Machine-learning estimates, not calculations

Ag₂GeS₃(110) [Cmc2₁] on a RbCl(100) [Fm3̄m] substrate was studied in ML-estimated r²SCAN+rVV10, where its work of separation W_sep equals 0.3 J/m².
CuZn(110) on Si-ended W5Si3(110) (W5Si3 structure) was studied in ML-estimated r²SCAN+rVV10 (remark: this method has passed no lab check, and failed one on pairs that react), where its work of separation W_sep equals 2.5 J/m².
Pt(100) [Fm3̄m] on a Nb₆C₅(021) [C2/m] substrate was studied in ML-estimated r²SCAN+rVV10, where its work of separation W_sep equals 4.1 J/m².
TmAu(111) [Pm3̄m] on a CoSi₂(111) [Fm3̄m] substrate was studied in ML-estimated r²SCAN+rVV10, where its work of separation W_sep equals 2.9 J/m².
Within ML-estimated r²SCAN+rVV10, Ga(001) [Cmce] on a TiGe₂(010) [Fddd] substrate is found to have a work of separation W_sep of 1.5 J/m².
Within ML-estimated r²SCAN+rVV10, YSi₂(103) [I4₁/amd] on a Rh(111) [Fm3̄m] substrate is found to have a work of separation W_sep of 4 J/m².
Within ML-estimated r²SCAN+rVV10, CoS₂(100) [Pa3̄] on a Cu₂ZnSnS₄(100) [I4̄] substrate (remark: this method failed a lab check: work of separation) is found to have a work of separation W_sep of 0.6 J/m².
Within ML-estimated r²SCAN+rVV10, R-3m LiPb(11-20) on P4mm PbTiO3(210) (remark: this method failed a lab check: work of separation) is found to have a work of separation W_sep of 1.3 J/m².
TaSb₂(101̄) [C2/m] on a SrSb₂O₆(112̄0) [P3̄1m] substrate was studied in ML-estimated r²SCAN+rVV10 (remark: this method failed a lab check: work of separation), where its work of separation W_sep equals 0.8 J/m².
Fe₄N(110) [Pm3̄m] on a NiSi₂(111) [Fm3̄m] substrate was studied in ML-estimated r²SCAN+rVV10, where its work of separation W_sep equals 3.4 J/m².
Ru(101̄1) [P6₃/mmc] on an InI(001) [Cmcm] substrate was studied in ML-estimated r²SCAN+rVV10 (remark: this method failed a lab check: work of separation), where its work of separation W_sep equals 1.7 J/m².
Within ML-estimated r²SCAN+rVV10, Fm-3m TaN(100) on Im-3m Ta(110) is found to have a work of separation W_sep of 3.6 J/m².
Within ML-estimated r²SCAN+rVV10, Ni₂In₃(0001) [P3̄m1] on a SrTl(111) [Pm3̄m] substrate is found to have a work of separation W_sep of 1.8 J/m².
Pnma SrCO3(100) on R-3c InF3(01-12) was studied in ML-estimated r²SCAN+rVV10, where its work of separation W_sep equals 1.1 J/m².
Na₂O(111) [Fm3̄m] on a ZnS(111)A [F4̄3m] substrate was studied in ML-estimated r²SCAN+rVV10, where its work of separation W_sep equals 1.1 J/m².
Within ML-estimated r²SCAN+rVV10, TaNi₂(110) [I4/mmm] on a Sm(0001) [P6₃/mmc] substrate is found to have a work of separation W_sep of 3.3 J/m².